Values estimated by a neural network for known or invented materials:

ML-DFT-r2SCAN run on tetragonal In₃ScLa₂ [P4/mmm] finished: ε2 at 2 eV excluding the intraband (Drude) term = 21.6
ML-DFT-r2SCAN run on tetragonal GaCo₉Ru₂ [P4/mmm] finished: ε2 at 2 eV excluding the intraband (Drude) term = 27.9
ML-DFT-r2SCAN run on rhombohedral Ag₃Ga₂Sc₄N₃ [R3] finished: ε2 at 2 eV excluding the intraband (Drude) term = 13.6
ML-DFT-r2SCAN run on tetragonal GaZn₄Sr₅ [P4/mmm] finished: ε2 at 2 eV excluding the intraband (Drude) term = 11.3
ML-DFT-r2SCAN run on cubic ZnCuNiAg [F4̄3m] finished: ε2 at 2 eV excluding the intraband (Drude) term = 14.1
ML-DFT-r2SCAN run on orthorhombic CuCaGe₃ [Cmmm] finished: ε2 at 2 eV excluding the intraband (Drude) term = 18.5
ML-DFT-r2SCAN run on Ga3Fe12Sn2Ir2 [Cmmm] finished: ε2 at 2 eV excluding the intraband (Drude) term = 19.4
ML-DFT-r2SCAN run on Nd2Ni3Ge4 [Cmce] finished: ε2 at 2 eV excluding the intraband (Drude) term = 16.6
ML-DFT-r2SCAN run on SeYPd2Al4 [Amm2] finished: ε2 at 2 eV excluding the intraband (Drude) term = 16.3
ML-DFT-r2SCAN run on tetragonal SnGaCuIrSr [P4/nmm] finished: ε2 at 2 eV excluding the intraband (Drude) term = 14.6
ML-DFT-r2SCAN run on trigonal ScBiSbO₆ [P3̄1c] finished: ε2 at 2 eV excluding the intraband (Drude) term = 2.30
ML-DFT-r2SCAN run on SrFeZn3 [I4mm] finished: ε2 at 2 eV excluding the intraband (Drude) term = 18.3
ML-DFT-r2SCAN run on hexagonal Cu₄Fe₆InAl₆La₂ [P6̄m2] finished: ε2 at 2 eV excluding the intraband (Drude) term = 18.5
ML-DFT-r2SCAN run on Sc2AgCo5Si2 [P4/mbm] finished: ε2 at 2 eV excluding the intraband (Drude) term = 21.3
ML-DFT-r2SCAN run on monoclinic PtNi₃Cu₄Fe₃Sc [P2] finished: ε2 at 2 eV excluding the intraband (Drude) term = 23.8
ML-DFT-r2SCAN run on orthorhombic OTa₅Ni₆ [Cmmm] finished: ε2 at 2 eV excluding the intraband (Drude) term = 21.3
ML-DFT-r2SCAN run on BaFe6Ir3Rh4 [C2/m] finished: ε2 at 2 eV excluding the intraband (Drude) term = 30.0
ML-DFT-r2SCAN run on Ca2GeN [Cmcm] finished: ε2 at 2 eV excluding the intraband (Drude) term = 7.6
ML-DFT-r2SCAN run on monoclinic PtNi₂Sc₂ [C2/c] finished: ε2 at 2 eV excluding the intraband (Drude) term = 21.3
ML-DFT-r2SCAN run on orthorhombic Ag₃Ni₁₂In₃SbF [Cmcm] finished: ε2 at 2 eV excluding the intraband (Drude) term = 15.6
ML-DFT-r2SCAN run on orthorhombic Nb₂ThSi₂ [Pmc2₁] finished: ε2 at 2 eV excluding the intraband (Drude) term = 23.1
ML-DFT-r2SCAN run on monoclinic CuVP [C2/m] finished: ε2 at 2 eV excluding the intraband (Drude) term = 20.4
ML-DFT-r2SCAN run on Hf2PtCu3 [P4mm] finished: ε2 at 2 eV excluding the intraband (Drude) term = 17.4
ML-DFT-r2SCAN run on monoclinic Ga₄Zn₃Rh₄ [Cm] finished: ε2 at 2 eV excluding the intraband (Drude) term = 15.1
ML-DFT-r2SCAN run on tetragonal GaPdHfSc [P4mm] finished: ε2 at 2 eV excluding the intraband (Drude) term = 18.6
ML-DFT-r2SCAN run on B2 AlY finished: ε2 at 2 eV excluding the intraband (Drude) term = 33.5
ML-DFT-r2SCAN run on hexagonal Zr₄GeSiC₂ [P6̄m2] finished: ε2 at 2 eV excluding the intraband (Drude) term = 18.7
ML-DFT-r2SCAN run on orthorhombic Al₅Cu [Immm] finished: ε2 at 2 eV excluding the intraband (Drude) term = 30.1
ML-DFT-r2SCAN run on Y2Ag6Ga [P-3m1] finished: ε2 at 2 eV excluding the intraband (Drude) term = 10.8
ML-DFT-r2SCAN run on orthorhombic CaRhTi₃ [C222] finished: ε2 at 2 eV excluding the intraband (Drude) term = 18.9
ML-DFT-r2SCAN run on Ca20Lu3Zr2Al10 [P312] finished: ε2 at 2 eV excluding the intraband (Drude) term = 14.7
ML-DFT-r2SCAN run on trigonal Rh₃Ta₂Ti [P31m] finished: ε2 at 2 eV excluding the intraband (Drude) term = 25.4